Surrogate-model predictions

Calculations on the InGaO3(10-12)/ScPtSb(110) interface with surrogate r2SCAN+rVV10 yield a work per unit area to separate the interface into two free surfaces of 1.6 J/m2.

With surrogate r2SCAN+rVV10, we obtain for the tantalum disilicide (0001)/cesium bromide (110) interface (remark: this method failed a lab check: work of separation) a work per unit area to separate the interface into two free surfaces of 0.6 J/m2.